# ML estimates for real and hypothetical materials (not simulated directly)

ML-r2SCAN with HSE06 band edges run on TlNb3O9 [C2/c, No. 15], Tl-on-Nb antisite defect, at the allowed chemical potentials that minimize its formation energy (remark: further charges may be stable) finished: defect formation energy at mid-gap = 2.86 eV